ordered Sr0.8Ca1.2Ta2S7(530) (No. 87)
functional: ML-r2SCAN+rVV10
E_surf: 0.53 J/m²

SnSe2 monolayer contacted by Bi(01-12)
functional: ML-r2SCAN+rVV10 with HSE06 band edges
remark: this method failed a lab check
n-type Schottky barrier height: 0.12 eV

Y3V4Si4Ni (P6mm)
functional: ML-PBEsol + SOC
ρ(300 K): 115 μΩ·cm

Ni21OsO22 (P-1)
functional: ML-r2SCAN+U+rVV10
bulk modulus B: 213 GPa

MnCr2Se2S2 (No. 216)
functional: ML-r²SCAN
high-frequency dielectric constant ε∞: 8.8

Zn3TeO6 (No. 33)
functional: ML-r2SCAN+rVV10
modulus of rigidity: 57 GPa

non-crystalline Ge40Se34Sn21Sb5
functional: ML-r2SCAN+rVV10
remark: a learned potential made the glass
formation energy E_f: -0.09 eV atom⁻¹

SrYAlTiO6(211) (No. 216)
functional: ML-r²SCAN
E_surf: 1.53 J/m²